Throughout this document, values are a machine-learned model's estimates of what the named functional would produce, not calculations or measurements. Some random noise has been added.

If ML-estimated HSE06 is used for a cluster of one Al and two B substituted next to a vacancy in germanium, the resulting overall cluster binding energy (all species neutral, positive when more stable than the fully separated parts) is 0.83 eV.
This section concerns Si with one Nb atom in place of a host Si atom sitting right next to the As_Si substitutional defect, whose pair dissociation energy (energy needed to split the neutral pair into isolated neutral defects) in ML-estimated HSE06 is 0.53 eV.
Going by ML-estimated HSE06, the interstitial trapping energy (energy before capture minus energy after, neutral charge states throughout) for Si (Fd-3m) containing an extra Co atom between lattice sites attached to a vacancy with three Ga on neighbouring lattice sites should be 2.35 eV.
The neutral complex binding energy that ML-estimated HSE06 assigns to the first-neighbour pair formed by Cr occupying one Ge site and B substituting for Si in SiGe, ordered as zinc blende (the real alloy is random) is 0.3 eV.
Here the interstitial trapping energy for O at an interstitial site added to the dopant-decorated vacancy MgV in Ge (Fd-3m) (remark: all defects neutral) is given by ML-estimated HSE06 as 2.1 eV.
We report the ML-estimated HSE06 defect-pair binding energy (all species neutral, positive for attraction) for a single Mn atom replacing Ge with Mg on the Ge sublattice as its nearest neighbour in germanium as about 0.8 eV.
Based on ML-estimated HSE06, the trap binding energy (last interstitial only, all species neutral, positive if trapped) for the vanadium interstitial added to a vacant site bordered by three Sb in substitutional positions in silicon is estimated at 1.76 eV.
We consider Br at a site normally held by Si and an interstitial vanadium atom in adjacent positions in the silicon lattice, for which the ML-estimated HSE06 binding energy (neutral pair relative to its separate neutral parts, positive if bound) is 1.7 eV.
With ML-estimated HSE06, the cluster binding energy (isolated neutral vacancy and dopants minus the neutral cluster) for a vacancy decorated with four In on adjacent substitutional sites in germanium is 4.5 eV.
[ML-estimated HSE06] The neutral-interstitial binding energy for the H_i defect added to a vacancy whose nearest neighbours include two Si in germanium is 2.6 eV.
We consider Mn occupying one Si site as a nearest neighbour of In at a site normally held by Ge in SiGe (F-43m), for which the ML-estimated HSE06 neutral-pair binding energy (positive when the pair is more stable than its separate neutral parts) is 0.3 eV.
Note that the ML-estimated HSE06 neutral complex binding energy for germanium containing Cr at a site normally held by Ge and the Ga-on-Ge substitution as nearest neighbours is -0.2 eV.
